# Estimates from a network trained on simulations (not first-principles results)

With ML-HSE06 on a learned potential's paths, we obtain for vacancy-mediated barium self-diffusion in Ba8ZrGe7O24 (space group I4mm, no. 107) (ion charge: 2, path: the easiest) a migration barrier of 3.77 eV.

Calculations on indium interstitial migration in intermetallic CaRuIn4 (space group Pmma, no. 51) (path: the easiest) with ML-r2SCAN on a learned potential's paths yield a migration barrier of 0.29 eV.

Calculations on C migration by the vacancy mechanism in Y6C3Te2 (space group R-3m) (path: the easiest) with ML-r2SCAN on a learned potential's paths yield a migration barrier of 2.45 eV.

Calculations on vacancy-mediated chromium self-diffusion in Cr3GaC2 (chromium gallium carbide) (space group P63/mmc, no. 194) (path: the easiest) with ML-r2SCAN on a learned potential's paths yield a migration barrier of 2.48 eV.

With ML-r2SCAN on a learned potential's paths, we obtain for zinc interstitial migration in intermetallic CuZn3 (space group P63/mmc, no. 194) (path: the easiest) a migration barrier of 0.01 eV.

With ML-HSE06 on a learned potential's paths, we obtain for vacancy-mediated lead self-diffusion in Cs2PbTe2 (cesium lead telluride) (space group P21/c, no. 14) (path: the easiest) a migration barrier of 0.85 eV.

With ML-r2SCAN+rVV10 on a learned potential's paths, we obtain for S migration by the vacancy mechanism in Mg4CdS5 (space group Cmc21) (charge: 2, path: the easiest) a migration barrier of 1.21 eV.

Calculations on Al migration by the vacancy mechanism in GaAlSeS (space group P63mc) (charge: 1, path: the easiest) with ML-HSE06 on a learned potential's paths yield a migration barrier of 1.20 eV.

Calculations on vacancy-mediated cadmium self-diffusion in CdReSiP6 (space group P1, no. 1) (ion charge: 2, path: the easiest) with ML-r2SCAN on a learned potential's paths yield a migration barrier of 1.43 eV.

With ML-r2SCAN on a learned potential's paths, we obtain for vacancy-mediated barium self-diffusion in BaTiO3 (barium titanium oxide) (space group R3m, no. 160) (ion charge: 2, path: the easiest) a migration barrier of 4.36 eV.

With ML-r2SCAN+rVV10 on a learned potential's paths, we obtain for Ba migration by the vacancy mechanism in BaCu2TiS4 (space group I222) (charge: 1, path: the easiest) a migration barrier of 1.29 eV.

With ML-r2SCAN on a learned potential's paths, we obtain for indium interstitial migration in intermetallic BaIn3 (space group P63/mmc, no. 194) (path: the easiest) a migration barrier of 0.13 eV.

With ML-r2SCAN+U on a learned potential's paths, we obtain for oxygen interstitial migration in ordered Cd0.8Zn0.2O (space group I4, no. 79) (path: the easiest) a migration barrier of 0.86 eV.

Calculations on vacancy-mediated manganese self-diffusion in La3MnAl2AgS9 (space group R3m, no. 160) (ion charge: 2, path: the easiest) with ML-r2SCAN on a learned potential's paths yield a migration barrier of 0.99 eV.

Calculations on silver interstitial migration in Ag (space group P63/mmc, no. 194) (path: the easiest) with ML-r2SCAN on a learned potential's paths yield a migration barrier of 0.05 eV.

With ML-r2SCAN on a learned potential's paths, we obtain for vacancy-mediated nitrogen self-diffusion in Sc3NbN4 (scandium niobium nitride) (space group P63/mmc, no. 194) (path: the easiest) a migration barrier of 3.54 eV.

Calculations on Sc migration by the vacancy mechanism in Sc2Sn2O7 (space group C2/m) (charge: 3, path: the easiest) with ML-r2SCAN on a learned potential's paths yield a migration barrier of 1.86 eV.

Calculations on vacancy-mediated nitrogen self-diffusion in ScNb31N32 (scandium niobium nitride) (space group Pm-3m, no. 221) (path: the easiest) with ML-r2SCAN on a learned potential's paths yield a migration barrier of 1.86 eV.

With ML-HSE06 on a learned potential's paths, we obtain for vacancy-mediated germanium self-diffusion in SrGeO4H2 (space group I-42d, no. 122) (ion charge: 2, path: the easiest) a migration barrier of 1.53 eV.

Calculations on vacancy-mediated platinum self-diffusion in intermetallic Fe3Pt (space group P-1, no. 2) (path: the easiest) with ML-r2SCAN on a learned potential's paths yield a migration barrier of 1.70 eV.

With ML-HSE06 on a learned potential's paths, we obtain for Sr migration by the vacancy mechanism in SrScO(BO3) (space group Pnma) (charge: 3, path: the easiest) a migration barrier of 1.83 eV.

With ML-r2SCAN on a learned potential's paths, we obtain for vacancy-mediated rhodium self-diffusion in intermetallic Cr2Rh6Cu (space group Fmmm, no. 69) (path: the easiest) a migration barrier of 1.53 eV.

With ML-r2SCAN+rVV10 on a learned potential's paths, we obtain for silver interstitial migration in AgIn3As2Te2 (space group P-4m2, no. 115) (ion charge: 1, path: the easiest) a migration barrier of 0.22 eV.

Calculations on mercury interstitial migration in HgGa2GeAs4 (space group I-42m, no. 121) (ion charge: 2, path: the easiest) with ML-HSE06 on a learned potential's paths yield a migration barrier of 0.60 eV.